Surrogate-model predictions

Within ML-estimated r2SCAN+rVV10, W(110) [Im-3m]/Cu2CdSnTe4(101) [I-42m] (remark: this method failed a lab check: work of separation) is found to have a work of separation per unit area of 2.46 J/m^2.
LaPt2(110) [Fd-3m]/DyH2(111) [Fm-3m] was studied in ML-estimated r2SCAN+rVV10, where its work of separation per unit area equals 2.11 J/m^2.
Rb2TeCl6(100) [Fm-3m]/BaSiF6(10-10) [R-3m] was studied in ML-estimated r2SCAN+rVV10, where its work of separation per unit area equals 0.44 J/m^2.
Within ML-estimated r2SCAN+rVV10, P-31c Ti3O(0001) on Fddd TiGe2(010) is found to have a work of separation per unit area of 3.88 J/m^2.
MnAl(201) [P4/mmm]/LaAsTe(001) [Pnma] was studied in ML-estimated r2SCAN+rVV10 (remark: this method failed a lab check: work of separation), where its work of separation per unit area equals 1.5 J/m^2.
Pnma Nb2C(100) on R-3m RbDyS2(10-11) was studied in ML-estimated r2SCAN+rVV10 (remark: this method failed a lab check: work of separation), where its work of separation per unit area equals 1.73 J/m^2.
Within ML-estimated r2SCAN+rVV10, TaGe2(10-11) [P6222]/NbGa3(112) [I4/mmm] is found to have a work of separation per unit area of 2.5 J/m^2.
MoGe2(001) [Pnma]/LiI(100) [Fm-3m] was studied in ML-estimated r2SCAN+rVV10 (remark: this method failed a lab check: work of separation), where its work of separation per unit area equals 0.52 J/m^2.
Within ML-estimated r2SCAN+rVV10, Pm-3m SrTiO3(100) on R-3m CdCl2(0001) is found to have a work of separation per unit area of 0.36 J/m^2.
Cmcm TiSi2(001) on P2/c MgWO4(010) was studied in ML-estimated r2SCAN+rVV10 (remark: this method failed a lab check: work of separation), where its work of separation per unit area equals 0.64 J/m^2.
Within ML-estimated r2SCAN+rVV10, I4/mcm Ta2B(101) on Pnma Ni2Si(101) is found to have a work of separation per unit area of 4.65 J/m^2.
P-62m Pd2Ge(10-10) on P63mc CdSe(10-10) was studied in ML-estimated r2SCAN+rVV10 (remark: this method failed a lab check: work of separation), where its work of separation per unit area equals 1.21 J/m^2.